{"formula": "BaNi2Pt3", "sg": "Ama2, #40", "xc": "ML-r2SCAN", "real part ε1 of the complex permittivity for 633 nm light": -6}
{"formula": "BeSnHfS4", "sg": "Imma", "xc": "ML-r2SCAN", "longitudinal wave velocity [km/s]": 4.8}
{"formula": "N3H6S4", "sg": "P21/c", "xc": "ML-r2SCAN+rVV10 shifted to the HSE06 gap", "n(0)": 2.0}
{"formula": "Nd6MnRuO14", "sg": "Amm2, #38", "xc": "ML-r2SCAN", "mh* (∥ c) [m0]": 14}